# A fitted model's guesses for materials that may not exist

With ML-r²SCAN+U, we obtain for rhombohedral YCr₂VO₆ (space group R3) (at 300 K) a κ_L,c of 11.0 W/mK. With ML-r2SCAN, we obtain for rhombohedral Ca₇Zr(BO₃)₆ (space group R-3) (at 300 K) a κ_L,c of 1.49 W/mK. With ML-r2SCAN, we obtain for Fr3Na7Mg3H16 (space group R3m) (at 300 K) a κ_L,c of 1.54 W/mK. With ML-r2SCAN, we obtain for tetragonal Cs₂Rb₄Pd₃Cl₁₂ (space group P4/ncc) (at 300 K) a κ_L,c of 0.46 W/mK.